A fitted model's guesses.

According to ML-r2SCAN+rVV10, the (021) facet of GeO2 (germanium dioxide) in Pbcn has an ionization potential (IP) of 8.4 eV.